Estimates, from a fitted model

For each compound: ML-estimated melting point T_m [K]; ML-estimated highest Raman-active frequency [THz]; ML-estimated bulk modulus [GPa]
Sn4CoF12: 644 17.2 26
PrK3Br6: 914 5.50 14
Sn0.1Ni0.9F2: 1379 16.5 110
MgAs: 1315 9.05 54
cubic Pt2Pd [Fd-3m]: 1884 6.42 260
Tl2Rb: 682 3.59 18
Cr5B6: 2318 26.2 260
MgInGaTe4: 1061 7.74 28
CdC5IN7: 579 74.8 15
Yb2Sr9Si6O24: 2167 30.0 110
YAg2: 1376 4.98 77
hexagonal SMn2 [P63/mmc]: 1389 10.9 90
ScPt5: 2033 7.56 220
Br6GaK3: 720 7.34 14
Ru8Al9Gd26: 1214 7.32 62
AsF3: 299 20.6 9
cubic LaLi3Br6 [Fm-3m]: 829 7.30 24
CdB4PdRh2: 1549 22.8 210
Zn12Co7: 1107 8.38 130
trigonal Sr1.6758Ba0.0882F2.529I [P-3m1]: 1268 10.1 40
Ru2SrO: 1756 12.1 140
PdCa: 1325 4.90 62
orthorhombic Mg0.2Zn0.8SiN2 [Pna21]: 1923 28.8 200
Eu2NiH3I3: 896 26.8 26
TiMnCF7: 700 35.1 31
Cd6Mg4Ho2S13: 1496 10.6 61
DyRb3Br6: 1026 5.57 13
Ho0.98Er0.02S0.99O0.006: 2519 8.78 100
Pb4La2K3Br17: 761 4.96 17
SeS3: 391 13.4 11
InAgSO: 1250 15.9 69
GdI: 1453 3.63 33